Estimated by a model fitted to DFT

crystal & functional & remark & interfacial work of separation [J/m2] \\
\hline
cubic SnTe(100) covered by sodalite-type Ca$_4$Al$_6$O$_{13}$(100) & ML-predicted r2SCAN+rVV10 & - & 0.6 \\
Li(110) on MgCO3(10−14) (calcite structure) & ML-predicted r2SCAN+rVV10 & this method failed a lab check: a work of adhesion's change between two substrates & 0.7 \\
F-43m CuCl(110) on R-3m Sb2Te3(0001) & ML-predicted r2SCAN+rVV10 & - & 0.3 \\
hexagonal Al$_5$C$_3$N(0001) covered by cubic PdCu$_3$(111) & ML-predicted r2SCAN+rVV10 & this method failed a lab check: work of separation & 1.8 \\
trigonal TiSe$_2$(0001) covered by bcc W(100) & ML-predicted r2SCAN+rVV10 & - & 2.5 \\
orthorhombic FeP$_2$(010) covered by cubic Mo$_3$Si(100) & ML-predicted r2SCAN+rVV10 & this method failed a lab check: work of separation & 3.6 \\
bcc Ta(100) covered by tetragonal Mo$_3$B$_2$(100) & ML-predicted r2SCAN+rVV10 & - & 5.1 \\
P4/mmm MnGa(001) on Pm-3m BaZrO3(100) & ML-predicted r2SCAN+rVV10 & this method failed a lab check: work of separation & 1.3 \\
monoclinic Sr$_2$Ru$_3$O$_{10}$(10-1) covered by fcc Al(110) & ML-predicted r2SCAN+rVV10 & - & 4.3 \\
orthorhombic Bi$_2$TeO$_6$(010) covered by tetragonal ThOS(001) & ML-predicted r2SCAN+rVV10 & - & 1 \\
trigonal BaMg$_2$Sb$_2$(0001) covered by orthorhombic Sr$_2$Ge(010) & ML-predicted r2SCAN+rVV10 & - & 1.1 \\
TaN(10-10) [P-6m2] covered by hexagonal MgB$_2$(10-11) & ML-predicted r2SCAN+rVV10 & - & 2.1 \\
Zn(0001) on B-terminated aluminium diboride-structured ScB$_2$(11−21) & ML-predicted r2SCAN+rVV10 & this method has passed no lab check, and failed one on pairs that react & 2.5 \\
RuAl(110) on B-ended MgB2(10−14) (aluminium diboride structure) & ML-predicted r2SCAN+rVV10 & this method has passed no lab check, and failed one on pairs that react & 2.8 \\
hexagonal HfB$_2$(11-20) covered by hexagonal PtSn(10-10) & ML-predicted r2SCAN+rVV10 & - & 2.8 \\
cubic CsHgF$_3$(100) covered by tetragonal TaMoN(001) & ML-predicted r2SCAN+rVV10 & this method failed a lab check: work of separation & 2.6 \\
cubic FeNi$_3$(110) covered by hexagonal ScB$_2$(10-11) & ML-predicted r2SCAN+rVV10 & - & 3.5 \\
Im-3m V(100) on P63/mmc MgMoN2(0001) & ML-predicted r2SCAN+rVV10 & this method failed a lab check: work of separation & 1.8 \\
A15 Nb$_3$Au(100) covered by fcc Al(111) & ML-predicted r2SCAN+rVV10 & - & 3.4 \\
monoclinic ZnV$_2$O$_6$(001) covered by α-Ti$_2$Se(110) & ML-predicted r2SCAN+rVV10 & this method failed a lab check: work of separation & 3.1 \\
orthorhombic LaGaO$_3$(110) covered by rhombohedral PdCoO$_2$(0001) & ML-predicted r2SCAN+rVV10 & this method failed a lab check: work of separation & 1.9 \\
Co(0001) on Zr-ended CaZrO3(010) (orthorhombic perovskite structure) & ML-predicted r2SCAN+rVV10 & this method failed a lab check: a work of adhesion's change between two substrates & 1.5 \\
Pm-3m SmRh(110) on P-3m1 Ba5Nb4O15(0001) & ML-predicted r2SCAN+rVV10 & this method failed a lab check: work of separation & 1.5 \\
rhombohedral Ga$_2$O$_3$(0001) covered by orthorhombic Cu$_3$Ge(100) & ML-predicted r2SCAN+rVV10 & this method failed a lab check: work of separation & 1 \\